Estimates, from a fitted model

Each compound, then its ML-estimated work function [eV]
ZrS$_{0.91}$Se$_{1.09}$: 5.29